Estimates only: a machine-learned model predicted what each named method would give, and no value below is a calculation or measurement. Some random noise has been added.

The ML-predicted DFT-r2SCAN functional places the relaxed film-substrate work of separation for the Ru(0001)-on-NbC(001) interface carrying a sheet density of 1.1e15 Cl atoms per cm² (remark: not checked against measurements) at about 0.9 J/m2.
Modelling the Rh(001)/Ti2N(111) interface with an amount of Ti equivalent to 0.44 ML (remark: this method has passed no lab check, and failed one on pairs that react) with ML-predicted r2SCAN+rVV10, one finds that the separation energy per unit area (after relaxation, impurity kept on the side that minimizes the energy) is 3.07 J/m2.
At the ML-predicted DFT-r2SCAN level, the relaxed interfacial work of separation for CuPd(110) in contact with PtCoO2(11-20) across an interface containing an amount of Mn equivalent to 0.80 ML (remark: not checked against measurements) is 3.8 J/m2.
If you need the work of adhesion (energy per area to part the interface into relaxed surfaces, leaving the impurity where the energy is lower) for V2C(111) covered first with 9.0 atoms/nm² of Cl and then with NiAl(110) (remark: not checked against measurements), ML-predicted DFT-r2SCAN gives 0.06 J/m2.
In ML-predicted r2SCAN+rVV10, the film-substrate work of separation (including relaxation, with the impurity remaining on the surface where it is more stable) associated with Ag(111)/IrO2(100) with 9.9e14 atoms/cm² of S between film and substrate (remark: this method has passed no lab check, and failed one on pairs that react) is about 0.81 J/m2.
The ML-predicted r2SCAN+rVV10 relaxed work of adhesion for the Os(0001)/NiGe(111) stack with S at a coverage of 1/3 ML between the layers (remark: this method has passed no lab check, and failed one on pairs that react) is about 0.9 J/m2.
The ML-predicted DFT-r2SCAN functional places the relaxed work of separation (cost per unit area of detaching the film, with the impurity on the more favourable face) for an interface holding 7.4 atoms/nm² of Cr between CuAu(101) and MoO2(-101) (remark: not checked against measurements) at about 1.25 J/m2.
